{"compound": "tantalum iodide (TaI)", "space_group": "C2/m, no. 12", "system": "(1 0 0) face", "method": "ML-r2SCAN meta-GGA", "work function [eV]": 3.9}
{"compound": "(2 1 1) intermetallic Ca3Cu4Zn4 surface", "space_group": "I-43m, no. 217", "method": "ML-DFT (PBEsol)", "work function [eV]": 3.4}
{"compound": "(2 1 1) intermetallic LaMoAl surface", "space_group": "Imma, no. 74", "method": "ML-r2SCAN meta-GGA", "work function [eV]": 3.2}
{"compound": "(1 1 1) AgTeSe4 surface", "space_group": "P2/c, no. 13", "method": "ML-r2SCAN+rVV10", "work function [eV]": 5.1}
{"compound": "(0 1 2) ordered Ta3As0.5Sb0.5 surface", "space_group": "Fmmm, no. 69", "method": "ML-r2SCAN meta-GGA", "work function [eV]": 4.0}
{"compound": "(1 0 0) intermetallic LiGa3Rh2 surface", "space_group": "Fd-3m, no. 227", "method": "ML-r2SCAN meta-GGA", "work function [eV]": 3.9}
{"compound": "(1 0 1) intermetallic NiRuSn4 surface", "space_group": "I4/mcm, no. 140", "method": "ML-r2SCAN meta-GGA", "work function [eV]": 4.4}
{"compound": "silver rhenium chloride (AgReCl6)", "space_group": "R-3, no. 148", "system": "(0001) face", "method": "ML-r2SCAN meta-GGA", "work function [eV]": 6.3}
{"compound": "Ni6Sb2P", "space_group": "P-62m", "system": "(11-21) surface", "method": "ML-r2SCAN meta-GGA", "work function [eV]": 4.7}
{"compound": "(0 6 1) CaDy4InCo2Ir2 surface", "space_group": "Cmmm, no. 65", "method": "ML-r2SCAN meta-GGA", "work function [eV]": 3.3}
{"compound": "(0 0 1) Sr2Ac2GeO2S surface", "space_group": "Pmma, no. 51", "method": "ML-r2SCAN+rVV10", "work function [eV]": 2.0}
{"compound": "NbMo", "space_group": "Pm-3m", "system": "(221) surface", "method": "ML-r2SCAN meta-GGA", "work function [eV]": 3.9}
{"compound": "(0 0 1) Sc3OF surface", "space_group": "C2/m, no. 12", "method": "ML-r2SCAN meta-GGA", "work function [eV]": 3.4}
{"compound": "(0 1 0) intermetallic Mn4GaCu surface", "space_group": "P-1, no. 2", "method": "ML-r2SCAN meta-GGA", "work function [eV]": 4.2}
{"compound": "(01-15) intermetallic SrLa2In9 surface", "space_group": "R-3m, no. 166", "method": "ML-r2SCAN meta-GGA", "work function [eV]": 3.7}
{"compound": "(3 1 0) P3IrRu26 surface", "space_group": "Ima2, no. 46", "method": "ML-r2SCAN meta-GGA", "work function [eV]": 4.8}
{"compound": "zirconium tantalum carbide (Zr3Ta8C7)", "space_group": "P-3m1, no. 164", "system": "(10-16) face", "method": "ML-r2SCAN meta-GGA", "work function [eV]": 4.0}
{"compound": "(1 0 0) intermetallic Sr3Zn2Al surface", "space_group": "Pnma, no. 62", "method": "ML-r2SCAN meta-GGA", "work function [eV]": 2.7}
{"compound": "(1 1 1) NIn surface", "space_group": "Pm-3m, no. 221", "method": "ML-r2SCAN meta-GGA", "work function [eV]": 5.0}
{"compound": "scandium zinc germanide (ScZn2Ge2)", "space_group": "P-3m1, no. 164", "system": "(01-13) face", "method": "ML-r2SCAN+rVV10", "work function [eV]": 4.5}
{"compound": "magnesium selenide (Mg35Se)", "space_group": "Pm, no. 6", "system": "(0 0 1) face", "method": "ML-r2SCAN meta-GGA", "work function [eV]": 3.7}
{"compound": "(01-12) intermetallic LaY2V6 surface", "space_group": "R-3m, no. 166", "method": "ML-r2SCAN meta-GGA", "work function [eV]": 3.1}
{"compound": "Ta2GeCo2", "space_group": "P63/mmc", "system": "(21-30) surface", "method": "ML-r2SCAN meta-GGA", "work function [eV]": 4.3}
{"compound": "(0 0 1) Y2V2PtSeS7 surface", "space_group": "C2/m, no. 12", "method": "ML-r2SCAN meta-GGA", "work function [eV]": 5.9}